formula  symmetry  case  method  formation enthalpy [eV]
Ta2Ni3S8  Pbam, No. 55  neutral missing tantalum atom (V_Ta), Ta-rich conditions  ML-r2SCAN meta-GGA  6.93
PbZn2Ge2  R-3, No. 148  neutral missing zinc atom (V_Zn), Zn-rich conditions  ML-r2SCAN meta-GGA  0.40
YbB12 (ytterbium dodecaboride)  Fm-3m, No. 225  neutral missing ytterbium atom (V_Yb), Yb-rich conditions  ML-r2SCAN meta-GGA  4.82
Nb2Th  Pnma, No. 62  neutral missing thorium atom (V_Th), Th-rich conditions  ML-r2SCAN meta-GGA  2.98
K2TcN3  Cmcm, No. 63  neutral missing nitrogen atom (V_N), N-rich conditions  ML-r2SCAN meta-GGA  1.30
C34H31NO2  P1, No. 1  neutral missing oxygen atom (V_O), O-rich conditions  ML-r2SCAN meta-GGA  3.16
Ag2MgSnO4  I-4, No. 82  neutral missing magnesium atom (V_Mg), Mg-rich conditions  ML-r2SCAN meta-GGA  7.90
PdS2O7 (palladium(II) disulfate)  P2_1/c, No. 14  neutral missing oxygen atom (V_O), O-rich conditions  ML-r2SCAN meta-GGA  2.16
Hf4Ag10Se7  Cmc21  neutral Se vacancy, Se-rich  ML-r2SCAN meta-GGA  2.53
HoV3B6  P-3  neutral V vacancy, V-rich  ML-r2SCAN meta-GGA  4.05
SrLa3Co4O12  P4/mmm, No. 123  neutral missing oxygen atom (V_O), O-rich conditions  ML-r2SCAN meta-GGA  1.49
ordered Ba2Mg0.5Zn0.5Nb3O9  I-4, No. 82  neutral missing oxygen atom (V_O), O-rich conditions  ML-r2SCAN meta-GGA  6.14
Ta4AlSi  C2/m, No. 12  neutral missing aluminum atom (V_Al), Al-rich conditions  ML-r2SCAN meta-GGA  3.04
ordered MgTe0.25S0.75  R3m, No. 160  neutral missing magnesium atom (V_Mg), Mg-rich conditions  ML-r2SCAN+rVV10  3.62
Sn32Pt17  P-4m2, No. 115  neutral missing platinum atom (V_Pt), Pt-rich conditions  ML-r2SCAN meta-GGA  1.30
Sr3Cd3Te2O12  Ia-3d, No. 230  neutral missing cadmium atom (V_Cd), Cd-rich conditions  ML-r2SCAN meta-GGA  6.04
Sr2Al3Si  R-3m, No. 166  neutral missing aluminum atom (V_Al), Al-rich conditions  ML-DFT (PBEsol)  1.22
K4HoSbRhO9  Pna2_1, No. 33  neutral missing oxygen atom (V_O), O-rich conditions  ML-r2SCAN meta-GGA  0.90
Y2O2(ZrP2)  P-3m1  neutral P vacancy, P-rich  ML-r2SCAN meta-GGA  2.76
Ba3Y6Mg3MoO18  Fm-3m, No. 225  neutral missing barium atom (V_Ba), Ba-rich conditions  ML-r2SCAN meta-GGA  8.93
CdB4O7  Pmn2_1, No. 31  neutral missing oxygen atom (V_O), O-rich conditions  ML-r2SCAN meta-GGA  5.67
BaB2C4  P-6, No. 174  neutral missing carbon atom (V_C), C-rich conditions  ML-r2SCAN meta-GGA  3.88
Sr2Al4B6O17  P-1  neutral O vacancy, O-rich  ML-r2SCAN meta-GGA  6.11
CaBiZnVO6  Ama2, No. 40  neutral missing oxygen atom (Va_O), O-rich conditions  ML-r2SCAN meta-GGA  4.06